Machine-learning estimates, not calculations

orthorhombic CuSe2(001) on top of cubic PmPo(100) by ML-predicted r2SCAN+rVV10 => work of separation 1.39 J/m²
P6/mmm ThIr5(10-10) on R-3m CuRhO2(11-20) by ML-predicted r2SCAN+rVV10 (remark: this method failed a lab check: work of separation) => work of separation 3.55 J/m²
Fm-3m Co2MnSi(110) on P-3m1 Ni2In3(01-11) by ML-predicted r2SCAN+rVV10 => work of separation 2.52 J/m²
hexagonal CaAgP(10-10) on top of zircon-type YVO4(100) by ML-predicted r2SCAN+rVV10 => work of separation 0.81 J/m²